Wherever a method is named below, the value is a machine-learned estimate of what it would give, not a calculation or measurement. Some random noise has been added.

For a system consisting of a vacancy of O next to interstitial O in hexagonal La2O3 (P-3m1), the estimated HSE06 hybrid DFT complex binding energy (isolated defects minus complex) for neutral pair from neutral constituents is 6.7 eV.
As for the complex formed by interstitial Ru and substitutional Ca on the Al site in zinc-blende aluminum arsenide (F$\bar{4}$3m, cubic), the pairing energy (isolated defects minus complex) for neutral defects with estimated HSE06 hybrid DFT comes out at 1.90 eV.
Within estimated HSE06 hybrid DFT, the binding energy E_b (> 0 is attractive) for neutral pair from neutral constituents for As on O's site next to Na on Zn's site in InGaZnO4 (P2/m, an ordered alloy) comes to about 1.2 eV.
If estimated HSE06 hybrid DFT is used for the Fe-W pair (Fe_i–W_i) in zincblende zinc selenide (No. 216), the resulting association energy (neutral pair from neutral constituents, energy cost of separating the pair) is 2.4 eV.
[estimated HSE06 hybrid DFT] The binding energy (positive = bound) for neutral pair from neutral constituents for a pair made of a Fe interstitial defect and a vacant B site (Fe(i)–Va(B)) in c-boron nitride is 11.3 eV.
